Estimates for ideal, clean interfaces

Compound  Method  Remark  Interfacial work of separation [J/m^2]
P4/mbm YB4(110) on Cmcm BaPd(010)  ML-estimated r2SCAN+rVV10  -  1.91
Pb2OClF(010) grown on CsF(100)  ML-estimated r2SCAN+rVV10  -  0.17
VIr3(110) grown on MgSiAs2(100)  ML-estimated r2SCAN+rVV10  this method failed a lab check: work of separation  2.99
PtGe(001) grown on LaMg3(100)  ML-estimated r2SCAN+rVV10  -  2.69
NiAl(111) grown on NaInS2(10-11)  ML-estimated r2SCAN+rVV10  this method failed a lab check: work of separation  1.25
SmRh(100) grown on V3Sb(111)  ML-estimated r2SCAN+rVV10  -  4.27
Fm-3m ThO2(111) on Cccm SrGa2Te4(010)  ML-estimated r2SCAN+rVV10  -  0.46
Fd-3m PrPt2(111) on Pnnm CrB4(001)  ML-estimated r2SCAN+rVV10  -  3.71
Ti-terminated Ti2SC(0001) covered by Sr(001)  ML-estimated r2SCAN+rVV10  this method has passed no lab check, and failed one on pairs that react  1.57
Ni2Ge(100) grown on YIr2(100)  ML-estimated r2SCAN+rVV10  -  3.43
Cmcm YSi(111) on P4/mbm Nb3B2(100)  ML-estimated r2SCAN+rVV10  -  2.89
P63/mmc CuS(0001) on Pm-3n Nb3Pt(111)  ML-estimated r2SCAN+rVV10  -  4.1